Estimated by a model fitted to DFT

Within ML-predicted DFT (r2SCAN), F migration by the vacancy mechanism in TiO2 [I41/amd] (anatase, on O's site, paired with a vacancy of O, charge +3) is found to have a migration barrier of 1.27 eV. Within ML-estimated DFT (r2SCAN), vacancy-mediated Br diffusion on the O sublattice in silica [P3$_2$21, #154] (α-quartz, q = +1) is found to have a migration barrier of 4.7 eV. Within ML-estimated DFT (r2SCAN), vacancy-mediated Fe diffusion on the Zn sublattice in zinc telluride (q = -3) is found to have a migration barrier of 1.2 eV. Sn$_\text{i}$ migration in indium(III) oxide [Ia$\bar{3}$, #206] (bixbyite, q = +2) was studied in surrogate DFT (r2SCAN), where its migration barrier equals 1.37 eV. Within ML-predicted DFT (r2SCAN), vacancy-mediated Cu diffusion on the Ge sublattice in germanium (q = +1) is found to have a migration barrier of 0.9 eV. Within estimated hybrid DFT (HSE06), vacancy-mediated P diffusion on the O sublattice in aluminum oxide [C2/m, #12] (θ-phase, q = -1) is found to have a migration barrier of 4.5 eV. Within ML-hybrid DFT (HSE06), Cu migration by the vacancy mechanism in La2O3 [P-3m1] (hexagonal, on La's site, paired with a vacancy of La, charge -4) is found to have a migration barrier of 1.61 eV. Ni migration by the interstitial mechanism in MoS2 [P63/mmc] (bulk 2H, charge +2) was studied in ML-estimated hybrid DFT (HSE06), where its migration barrier equals 1.09 eV. Mn migration by the vacancy mechanism in SiC [F-43m] (3C, on C's site, paired with a vacancy of C, charge -2) was studied in ML-estimated DFT (r2SCAN), where its migration barrier equals 4.4 eV. Vacancy-mediated B diffusion on the Zr sublattice in zirconium dioxide [P2$_1$/c, #14] (monoclinic, q = -5) was studied in surrogate DFT (r2SCAN), where its migration barrier equals 2.37 eV. Within estimated DFT (r2SCAN), Pt$_\text{i}$ migration in tin dioxide [P4$_2$/mnm, #136] (rutile, q = 0) is found to have a migration barrier of 0.79 eV. Pd$_\text{i}$ migration in cadmium telluride (q = 0) was studied in ML-DFT (r2SCAN), where its migration barrier equals 0.46 eV. Within surrogate DFT (r2SCAN), Hf$_\text{i}$ migration in boron arsenide [F$\bar{4}$3m, #216] (zinc-blende, q = +2) is found to have a migration barrier of 2.53 eV. Within ML-DFT (r2SCAN), Ti$_\text{i}$ migration in aluminum nitride (q = +4) is found to have a migration barrier of 2.14 eV. Within ML-estimated DFT (r2SCAN), vacancy-mediated B diffusion on the Zr sublattice in zirconium nitride [Fm$\bar{3}$m, #225] (rock-salt) is found to have a migration barrier of 3.06 eV. Within ML-predicted hybrid DFT (HSE06), vacancy-mediated F diffusion on the As sublattice in gallium arsenide (q = +3) is found to have a migration barrier of 2.37 eV. Ag$_\text{i}$ migration in carbon [Fd$\bar{3}$m, #227] (diamond-cubic, q = 0) was studied in ML-hybrid DFT (HSE06), where its migration barrier equals 1.85 eV. Within ML-estimated DFT (r2SCAN), vacancy-mediated Fe diffusion on the Hf sublattice in hafnia [Pca2$_1$, #29] (polar orthorhombic, q = -5) is found to have a migration barrier of 2.48 eV. Within ML-estimated DFT (r2SCAN), Si$_\text{i}$ migration in ordered Hf$_{0.5}$Zr$_{0.5}$O$_2$ [Pc, #7] (ordered ferroelectric, q = -2) is found to have a migration barrier of 1.01 eV. H$_\text{i}$ migration in LAO [R$\bar{3}$c, #167] (rhombohedral, q = +1) was studied in ML-DFT (r2SCAN), where its migration barrier equals 0.5 eV. Co$_\text{i}$ migration in zinc oxide (q = 0) was studied in ML-predicted hybrid DFT (HSE06), where its migration barrier equals 0.5 eV. Within ML-DFT (r2SCAN), Ni$_\text{i}$ migration in zirconium silicate [I4$_1$/amd, #141] (zircon-type, q = +1) is found to have a migration barrier of 0.4 eV. Interstitial vanadium diffusion in YAG [Ia$\bar{3}$d, #230] (garnet, q = +2) was studied in surrogate DFT (r2SCAN), where its migration barrier equals 1.2 eV. Within ML-predicted hybrid DFT (HSE06), Hf$_\text{i}$ migration in indium phosphide (q = +1) is found to have a migration barrier of 1.61 eV. Within ML-DFT (r2SCAN), Bi$_\text{i}$ migration in scandia [Ia$\bar{3}$, #206] (bixbyite, q = +1) is found to have a migration barrier of 1.51 eV. Within ML-estimated hybrid DFT (HSE06), Mo$_\text{i}$ migration in ordered In$_{0.5}$Ga$_{0.5}$As [P$\bar{4}$m2, #115] (ordered zinc-blende, q = +1) is found to have a migration barrier of 0.76 eV. Within estimated DFT (r2SCAN), I$_\text{i}$ migration in germania [P4$_2$/mnm, #136] (rutile, q = +1) is found to have a migration barrier of 0.73 eV. Within ML-DFT (r2SCAN), Ge$_\text{i}$ migration in zinc selenide (q = +2) is found to have a migration barrier of 0.87 eV. Within ML-predicted DFT (r2SCAN), Re$_\text{i}$ migration in lithium tantalate [R3c, #161] (rhombohedral, q = 0) is found to have a migration barrier of 1.61 eV. Vacancy-mediated Ca diffusion on the Ga sublattice in gallium antimonide (q = +2) was studied in surrogate DFT (r2SCAN), where its migration barrier equals 1.77 eV. K migration by the interstitial mechanism in CaF2 [Fm-3m] (fluorite-type, charge +1) was studied in ML-predicted DFT (r2SCAN), where its migration barrier equals 1.45 eV. Within estimated DFT (r2SCAN), Pd$_\text{i}$ migration in boron nitride [F$\bar{4}$3m, #216] (zinc-blende, q = 0) is found to have a migration barrier of 1.33 eV.